HfPdAs (hafnium palladium arsenide) (F-43m, No. 216) by ML-HSE06 hybrid DFT -> predicted energy gap 0.00 eV
Ni3AlSi2 (nickel aluminum silicide) (P6/mmm, No. 191) by ML-r2SCAN meta-GGA -> bulk modulus K 177 GPa
ZrRe2B3 (zirconium rhenium boride) (Cmcm, No. 63), (001) face by ML-r2SCAN meta-GGA -> work function 4.15 eV
Bi(SO4)F (P21/c) by ML-HSE06 hybrid DFT -> predicted energy gap 5.61 eV